Surrogate-model predictions

Task: estimate the ML-estimated r²SCAN+rVV10 result for the tetragonal Mo2B (101)/hexagonal MoS2 (0001) interface (remark: this method failed a lab check: work of separation).
Answer: work of separation 1.54 J/m²

Q: What does ML-estimated r²SCAN+rVV10 give for Pm-3m BaSnO3(100) on Pnnm FeSe2(101)?
A: The work of separation is 0.73 J/m².

Task: estimate the ML-estimated r²SCAN+rVV10 result for the orthorhombic Sr2SnS4 (100)/cubic CdF2 (110) interface.
Answer: work of separation 0.87 J/m²

Q: What does ML-estimated r²SCAN+rVV10 give for the tetragonal CaO2 (001)/cubic OsSi (110) interface?
A: The work of separation is 4.46 J/m².

Q: What does ML-estimated r²SCAN+rVV10 give for the cubic KH (100)/rhombohedral RbYS2 (10-11) interface?
A: The work of separation is 0.25 J/m².

Q: What does ML-estimated r²SCAN+rVV10 give for a Mg (0001) coating on CaO (110) (remark: this method failed a lab check: a work of adhesion's change between two substrates)?
A: The work of separation is 1.32 J/m².

Task: estimate the ML-estimated r²SCAN+rVV10 result for R-3c Al2O3(0001) on Pnma PbBr2(001).
Answer: work of separation 0.89 J/m²

Task: estimate the ML-estimated r²SCAN+rVV10 result for the hexagonal Hf (10-11)/hexagonal MoP (10-11) interface.
Answer: work of separation 4.46 J/m²